Learned estimates of DFT results for known or invented materials (not calculations):

Cr2CoMn9 in P4/mmm by ML-r2SCAN meta-GGA => DOS(E$_{F}$) 0.535 per eV per atom
trigonal scandium zinc gallium germanide (Sc$_{6}$Zn$_{3}$Ga$_{4}$Ge$_{3}$) in P-3m1, #164 by ML-r2SCAN meta-GGA => DOS(E$_{F}$) 0.391 per eV per atom